Surrogate-model predictions

cubic AuZn (100) deposited on cubic rubidium bromide (100) | ML-r2SCAN+rVV10 (remark: this method failed a lab check: work of separation) | work of separation: 0.4 J/m²
monoclinic strontium dialuminate (100) deposited on orthorhombic AlO2H (100) | ML-r2SCAN+rVV10 | work of separation: 0.57 J/m²